Surrogate-model predictions

compound, space group, case, method, remark, result
zinc-blende ZnS, F-43m, Cu on Zn's site next to a vacancy of Zn, ML-HSE06, shallow levels aren't counted, transition level below conduction band (0/-1) 2.41 eV
monoclinic HfO2, -, Ba on Hf's site next to Na on Hf's site, ML-HSE06, shallow levels aren't counted, transition level above valence band (-3/-5) 2.68 eV
diamond-cubic Ge, -, nearest-neighbor pair of a F_i interstitial and a C interstitial, ML-estimated HSE06, -, binding energy of the pair in charge state 0 1.26 eV
quartz (SiO2), P3221, P_O-Sc_Si pair, surrogate HSE06, -, pair binding energy at total charge +2 4.69 eV